Neural-network predictions for real and hypothetical materials (not calculations)

Within ML-r2SCAN with HSE06 band edges, a Pr dopant on a Sb site in SrSb2B4O12 (space group C2/c) (defect formation energy minimized over growth conditions) (remark: further charges may be stable) is found to have a formation energy for E_F in the middle of the band gap of 3.2 eV.
Rb12Np3Pa9As8N16 (space group P63/mmc) was studied in ML-DFT (r2SCAN), where its formation enthalpy equals -1.2 eV per atom.
Within ML-r2SCAN+rVV10, amorphous Si0.56Na0.31Ga0.13O1.47 (remark: a learned potential made the glass) is found to have a ΔE_f of -2.7 eV per atom.
β-Al0.25In0.5Ga1.25O3/β-Ga2O3 on a (−201) β-AlIn0.25Ga0.75O3 substrate was studied in an ML model of a dielectric-dependent hybrid+SOC (remark: this method failed a lab check), where its valence band offset ΔE_v (positive if lower in β-Ga2O3) equals 0.4 eV.